Approximate values from a learned model.

ML-r²SCAN shifted to the HSE06 gap predicts that NaTlCa₂O₄ (I4̄2m) has a direct-transition absorption onset at α = 10 × 10⁴ cm⁻¹ of 3.55 eV. ML-HSE06+SOC predicts that the InP/Zn₀.₃₇₅Hg₀.₆₂₅Se heterojunction grown on GaAs₀.₅Sb₀.₅(001) has an estimated E_g(InP) of 1.40 eV. ML-r²SCAN+rVV10 predicts that Pt(001) on Ti-terminated Ti₅Si₃(0001) has a vertical distance across the interface of 1.21 angstrom. ML-r2SCAN gives Ti₃SeN (R3̄) a stiffness coefficient c13 of 108 GPa. ML-r2SCAN predicts that Mg₁₁GaCu₃Ni₆Ag₈ (P3m1) has a ρ × λ (best axis) of 10.8 ×10⁻¹⁶ Ω m². ML-r²SCAN shifted to the HSE06 gap gives Li₄Ca₃Si₂N₆ (C2/m) an estimated absorption threshold measured from the band-gap energy of 0.380 eV. ML-r2SCAN predicts that Y₂Zn₄AlGe₃ (P4̄m2) has an E_coh with spin-orbit coupling of 3.28 eV per atom. ML-r2SCAN predicts that Ba₄PdTi₂O₁₀ (Cmce) (for T = 300 K) has a thermal diffusivity α (lattice only) of 0.82 mm²/s. ML-r2SCAN predicts that Ba₂Ir₄CuGa₃ (P4̄m2) has a density of states at the Fermi level of 0.378 per eV per atom. ML-r2SCAN gives Mg3Co2Ge (P63/m) a fraction of daylight transmitted by a 10-nm-thick film of 22.0 %. ML-r2SCAN predicts that Cu₂SnS₄ (Imma) has an Im ε_inter at ħω = 1 eV of 9.9. ML-r2SCAN predicts that NiRh7N16 (R-3) has an unsigned degree of spin polarisation at E_F of 3.8 %. ML-r²SCAN+rVV10 predicts that Pd(111) with a MgCu₂(110) overlayer has a work function difference (MgCu₂ minus Pd) of -1.18 eV. ML-r2SCAN predicts that V₆GaP (Pm3̄) has a d(log moment)/d(log volume) of 4.41. ML-r2SCAN gives Mn₃Zn₂Si₄ (C2/m) a L* (CIELAB colour) of 76.0. ML-r2SCAN gives Zn2TeS (Cm) a magnitude of d_h of 0.50 pC/N. ML-r2SCAN predicts that FePd₆Pt₅ (Immm) has a wavelength of the reflectance dip of 491 nm. ML-r²SCAN+SOC predicts that C14H8AuFeN7 (C2/m) has a r2SCAN+SOC band gap of 1.76 eV. ML-r²SCAN+rVV10 with HSE06 band edges gives interstitial H in CuP2Se (Pbca) (in the growth that favours it most) (remark: further charges may be stable) a formation energy (charge +1, Fermi level at VBM) of 0.99 eV. ML-r2SCAN gives SmPt2Zn4 (P42/mnm) an Im ε_inter at ħω = 5 eV of 6.37. ML-r2SCAN gives YRu2B3 (Cmcm) a spin polarization ratio at the Fermi level of 11 %. ML-r2SCAN gives Os₂N (P6₃/mmc) a D_calc of 18.9 g/cm^3. ML-r2SCAN gives MgB₂C₂ (Pnnm) an absolute infrared intensity of the most intense band of 2274 km/mol. ML-r2SCAN predicts that CaRhAuSn (F4̄3m) has an energy of cohesion of 4.07 eV per atom. ML-r²SCAN+rVV10 gives Cs₂GeI₂Br₂ (I4/mmm) an E_coh with spin-orbit coupling of 2.83 eV per atom. ML-r2SCAN gives a neutral Mn vacancy (V(Mn)) in TaMnRh₂ (P4/mmm) a net magnetic moment of the vacancy supercell relative to the pristine supercell of 0.864 Bohr magnetons. ML-r2SCAN predicts that Bi₃O₄Br (Pba2) has a conduction-band polaron mass of 0.82 m_0. ML-r2SCAN gives Sr₂Pd₆CSi (R3̄m) a spectral width of the hyperbolic regime of 0.000 eV. ML-r2SCAN gives V₅Ru₆Ge (I4/mmm) a reflectivity at 650 nm of 61.5 %. ML-r2SCAN predicts that Zr₂Tl₄Cu₂Se₇S₂ (Cmcm) has a volume per atom of 25.6 Å³/atom. ML-r2SCAN gives TiNi₃ (P6₃/mmc) a reflectivity at 450 nm of 66.1 %. ML-r2SCAN gives BaFe16Co6Ni9Pt6 (P4/mmm) a reflectivity at 633 nm of 60.6 %.